Estimates for ideal, clean interfaces

{"compound": "ferroelectric orthorhombic HfO2 (110)/α-AlAsO4 (01-12) interface", "method": "surrogate r²SCAN+rVV10", "interfacial work of separation [J/m²]": 1.74}
{"compound": "cubic NaF (100)/post-perovskite CaPtO3 (001) interface", "method": "surrogate r²SCAN+rVV10", "interfacial work of separation [J/m²]": 0.58}
{"compound": "B2 TiTc (100)/tetragonal Mo5Ge3 (100) interface", "method": "surrogate r²SCAN+rVV10", "interfacial work of separation [J/m²]": 3.99}
{"compound": "Fd-3m YRh2(110) on Pm-3m HfIr3(100)", "method": "surrogate r²SCAN+rVV10", "interfacial work of separation [J/m²]": 4.44}
{"compound": "Ti (0001) on a LiCl (110) (rock salt structure) substrate", "method": "surrogate r²SCAN+rVV10", "remark": "this method failed a lab check: a work of adhesion's change between two substrates", "interfacial work of separation [J/m²]": 0.95}
{"compound": "tetragonal InGaP2 (112) [zincblende (110)]/cubic InP (110) interface", "method": "surrogate r²SCAN+rVV10", "interfacial work of separation [J/m²]": 1.72}
{"compound": "rock-salt InTe (111)/cubic VH2 (111) interface", "method": "surrogate r²SCAN+rVV10", "interfacial work of separation [J/m²]": 0.9}
{"compound": "NaTl-type LiGa (100)/A15 Nb3Te (110) interface", "method": "surrogate r²SCAN+rVV10", "interfacial work of separation [J/m²]": 3.32}
{"compound": "P63/mmc Pt2B(0001) on Pbca HfO2(001)", "method": "surrogate r²SCAN+rVV10", "remark": "this method failed a lab check: work of separation", "interfacial work of separation [J/m²]": 1.18}
{"compound": "1T-PtTe2 (0001)/tetragonal CrO2 (110) interface", "method": "surrogate r²SCAN+rVV10", "interfacial work of separation [J/m²]": 0.68}
{"compound": "hexagonal MoSe2 (0001)/trigonal Pd3P2S8 (0001) interface", "method": "surrogate r²SCAN+rVV10", "interfacial work of separation [J/m²]": 0.13}
{"compound": "cubic SrPd2 (100)/hexagonal Hf (0001) interface", "method": "surrogate r²SCAN+rVV10", "interfacial work of separation [J/m²]": 3.4}
{"compound": "orthorhombic Zr3AlN (001)/tetragonal MgH2 (110) interface", "method": "surrogate r²SCAN+rVV10", "remark": "this method failed a lab check: work of separation", "interfacial work of separation [J/m²]": 1.85}
{"compound": "Pm-3m MgAu(111) on P63/mmc Nb2AlC(0001)", "method": "surrogate r²SCAN+rVV10", "interfacial work of separation [J/m²]": 3.23}
{"compound": "Pm-3n V3Si(100) on P-6m2 WC(10-10)", "method": "surrogate r²SCAN+rVV10", "interfacial work of separation [J/m²]": 4.97}
{"compound": "hexagonal SrAg5 (0001)/hexagonal MoS2 (0001) interface", "method": "surrogate r²SCAN+rVV10", "remark": "this method failed a lab check: work of separation", "interfacial work of separation [J/m²]": 0.93}
{"compound": "hexagonal VP (10-10)/cubic YH2 (111) interface", "method": "surrogate r²SCAN+rVV10", "interfacial work of separation [J/m²]": 1.83}
{"compound": "P4/mbm Hf3Si2(100) on Pnma CaZrO3(010)", "method": "surrogate r²SCAN+rVV10", "remark": "this method failed a lab check: work of separation", "interfacial work of separation [J/m²]": 1.9}
{"compound": "cubic Laves phase NdPt2 (111)/fcc Cu (111) interface", "method": "surrogate r²SCAN+rVV10", "interfacial work of separation [J/m²]": 2.89}
{"compound": "tetragonal Ta2B (101)/monoclinic Gd3BiO3 (100) interface", "method": "surrogate r²SCAN+rVV10", "remark": "this method failed a lab check: work of separation", "interfacial work of separation [J/m²]": 2.91}
{"compound": "I-42d MgGeAs2(100) on C2/m Al2O3(100)", "method": "surrogate r²SCAN+rVV10", "interfacial work of separation [J/m²]": 0.48}
{"compound": "orthorhombic V2MoO8 (010)/cubic Rb2SnCl6 (111) interface", "method": "surrogate r²SCAN+rVV10", "interfacial work of separation [J/m²]": 0.27}
{"compound": "orthorhombic Ti3B4 (001)/hexagonal MnSb (10-11) interface", "method": "surrogate r²SCAN+rVV10", "interfacial work of separation [J/m²]": 2.71}
{"compound": "hexagonal AuSn (0001)/trigonal PtS2 (0001) interface", "method": "surrogate r²SCAN+rVV10", "remark": "this method failed a lab check: work of separation", "interfacial work of separation [J/m²]": 0.59}